Estimates, from a fitted model

fwiw the ML-estimated atomic volume of SnSe2O6F2 is 15.07 Å³ per atom

fwiw the ML-estimated band gap of CsTi0.35W1.65O6 (#227) is 3.30 electron volts